Machine-learning estimates, not calculations

ML-predicted r²SCAN+rVV10 run on tetragonal CuAl2 (110) on top of hexagonal SrCuAs (0001) (remark: this method failed a lab check: work of separation) finished: interfacial work of separation = 0.99 J/m^2
ML-predicted r²SCAN+rVV10 run on tetragonal FePd (101) on top of antifluorite Rh2P (111) finished: interfacial work of separation = 2.95 J/m^2
ML-predicted r²SCAN+rVV10 run on TiN(001) on In2O3(11−20) (corundum structure) (remark: this method failed a lab check: a work of adhesion's change between two substrates) finished: interfacial work of separation = 1.92 J/m^2
ML-predicted r²SCAN+rVV10 run on Pd (001) in contact with Ti5Si3 (10−10) (remark: this method has passed no lab check, and failed one on pairs that react) finished: interfacial work of separation = 4.78 J/m^2
ML-predicted r²SCAN+rVV10 run on cubic ScAl3 (100) on top of tetragonal Ti2N (210) finished: interfacial work of separation = 3.42 J/m^2
ML-predicted r²SCAN+rVV10 run on CsCl-type NdZn (110) on top of orthorhombic GeAsSe (001) (remark: this method failed a lab check: work of separation) finished: interfacial work of separation = 1.5 J/m^2
ML-predicted r²SCAN+rVV10 run on tetragonal Ti5Se4 (110) on top of cubic NaBr (100) (remark: this method failed a lab check: work of separation) finished: interfacial work of separation = 0.34 J/m^2
ML-predicted r²SCAN+rVV10 run on Im-3m Mo(100) on Im-3m W(110) finished: interfacial work of separation = 5.66 J/m^2
ML-predicted r²SCAN+rVV10 run on marcasite-type NiSb2 (101) on top of tetragonal Sr3Ti2O7 (001) (remark: this method failed a lab check: work of separation) finished: interfacial work of separation = 0.53 J/m^2
ML-predicted r²SCAN+rVV10 run on Fm-3m ScS(100) on R-3m Y2C(0001) finished: interfacial work of separation = 1.37 J/m^2
ML-predicted r²SCAN+rVV10 run on α-Al (110) on top of hexagonal YGa2 (0001) finished: interfacial work of separation = 2.16 J/m^2
ML-predicted r²SCAN+rVV10 run on orthorhombic TiSi (001) on top of trigonal TiTe2 (0001) finished: interfacial work of separation = 1.14 J/m^2